Estimates, from a fitted model

# ML-estimated electrical resistivity [μΩ cm]; ML-estimated Debye temperature [K]; ML-estimated thermal conductivity [W/(m K)]; ML-estimated average volume per atom [Å^3]
LaInGe | 77 287 1.92 25.9
Zr₅B₆ | 29.6 661 47.4 12.65
Li₀.₀₄Na₁.₇₆Mo₆Se₆ | 117 210 3.10 21.3
Ni9S8 | 63 390 16.5 13.90
As₀.₀₅Zr₁.₉₅Rh | 135 186 7.5 19.43
Zr₃Ge (P4₂/n, tetragonal) | 154 300 3.62 20.9
PrPd4As12 | 245 276 4.19 19.45
BaCo₂Ga₉ | 26.1 313 30.0 17.83